Surrogate-model predictions

## R-3m PtCoO2 (01-12)/C2/m TiO (201) interface
estimated r2SCAN+rVV10 results
work of separation: 2.98 J/m²

## R-3m PdCoO2 (01-12)/R32 Ni3S2 (10-11) interface
estimated r2SCAN+rVV10 results
work of separation: 1.26 J/m²

## P-3m1 SiTe2(0001) on Pmn21 Ag3AsS4(010)
estimated r2SCAN+rVV10 results
remark: this method failed a lab check: work of separation
work of separation: 0.33 J/m²

## ZrO2 (001) (baddeleyite type) with a Ce (001) overlayer
estimated r2SCAN+rVV10 results
remark: this method failed a lab check: a work of adhesion's change between two substrates
work of separation: 2.09 J/m²

## P-6m2 WN (10-10)/P6/mmm MgB2 (10-11) interface
estimated r2SCAN+rVV10 results
work of separation: 2.08 J/m²

## P6/mmm MgB2 (10-11)/Pnma GaO2H (100) interface
estimated r2SCAN+rVV10 results
remark: this method failed a lab check: work of separation
work of separation: 1.12 J/m²

## P4/mmm BaNb4O6(001) on Pnma SrZrO3(010)
estimated r2SCAN+rVV10 results
remark: this method failed a lab check: work of separation
work of separation: 2.52 J/m²

## I4/mcm Nb5Si3 (110)/Fm-3m Al (111) interface
estimated r2SCAN+rVV10 results
work of separation: 3.26 J/m²

## Pm-3m FeNi3 (100)/P4/mmm CoPt (001) interface
estimated r2SCAN+rVV10 results
work of separation: 4.81 J/m²

## Pm-3m ZrRu (110)/Pnma BaCl2 (001) interface
estimated r2SCAN+rVV10 results
remark: this method failed a lab check: work of separation
work of separation: 0.88 J/m²

## I4/mmm NbPd3 (101)/P2_12_12_1 GeF2 (011) interface
estimated r2SCAN+rVV10 results
remark: this method failed a lab check: work of separation
work of separation: 2.7 J/m²

## Pm-3m NiAl (110)/R-3m RbSmO2 (10-14) interface
estimated r2SCAN+rVV10 results
remark: this method failed a lab check: work of separation
work of separation: 0.83 J/m²

## C2/m NbTe2 (20-1)/C2/m Pt3Si (110) interface
estimated r2SCAN+rVV10 results
work of separation: 1.2 J/m²

## P6_3/mmc C (0001)/P4/mmm Sr2Nb5O9 (001) interface
estimated r2SCAN+rVV10 results
work of separation: 0.9 J/m²

## Rh(001) on NiSi(210) (MnP structure)
estimated r2SCAN+rVV10 results
remark: this method has passed no lab check, and failed one on pairs that react
work of separation: 4.53 J/m²

## Pm-3m PbTiO3 (100)/I-42m Cu2HgGeS4 (001) interface
estimated r2SCAN+rVV10 results
work of separation: 0.91 J/m²

## P63/mmc MnAs(10-10) on Im-3m Fe(110)
estimated r2SCAN+rVV10 results
work of separation: 2.57 J/m²

## Fm-3m ScSe(100) on Fm-3m Pb(110)
estimated r2SCAN+rVV10 results
work of separation: 0.59 J/m²

## lithiophosphate-structured Li3PO4 (010) with a Ni (111) overlayer
estimated r2SCAN+rVV10 results
remark: this method failed a lab check: a work of adhesion's change between two substrates
work of separation: 0.76 J/m²

## MnP-structured NiGe (111) with a Pd (001) overlayer
estimated r2SCAN+rVV10 results
remark: this method has passed no lab check, and failed one on pairs that react
work of separation: 3.81 J/m²

## Imm2 Cu2GeTe3(101) on P63/mmc K3Bi(10-10)
estimated r2SCAN+rVV10 results
remark: this method failed a lab check: work of separation
work of separation: 0.64 J/m²

## F-43m InP (110)/Fm-3m GeTe (110) interface
estimated r2SCAN+rVV10 results
work of separation: 0.82 J/m²

## R-3 CaPtF6 (01-12)/P-3m1 Ba5Ta4O15 (0001) interface
estimated r2SCAN+rVV10 results
work of separation: 0.47 J/m²

## Fm-3m DyH2(110) on R-3m B6P(10-11)
estimated r2SCAN+rVV10 results
remark: this method failed a lab check: work of separation
work of separation: 2.37 J/m²